{"compound": "AgAu6Sb2Ti", "space_group": "C2, no. 5", "method": "ML-r2SCAN+rVV10 and PBEsol+U", "elastic constant (C11) [GPa]": 140}
{"compound": "Ag2BeSe4Si", "space_group": "R3m, no. 160", "system": "(0001) face, from the bulk band edges", "method": "ML-r²SCAN", "electron affinity [eV]": 3.98}